# Predictions of a model fitted to DFT for known or invented materials (not first-principles results)

compound	symmetry	method	elastic modulus c33 [GPa]
Ga3Lu2AsS9	P4mm	ML-r2SCAN+rVV10 and r2SCAN	76
AuPt2B	R-3m	ML-r²SCAN	294
SnCa7As3	R3m	ML-r2SCAN+rVV10	57
PbSnTi4Ca2O12	Cm	ML-r²SCAN	160